Estimated by a model fitted to DFT

compound  symmetry  system  theory  remark  charge-state transition level (−/2−) under the CBM [eV]
HfO2  Pca21  vanadium interstitial next to a Zr dopant on a Hf site  estimated HSE06 hybrid DFT  shallow levels aren't counted  0.72